Machine-learning estimates, not calculations

baddeleyite-type HfO2, Br_O-In_Hf pair by ML-predicted HSE06 => binding energy (positive if they attract) (Br_O(+3) + In_Hf(+1) → Br_O–In_Hf(+4)) 0.95 eV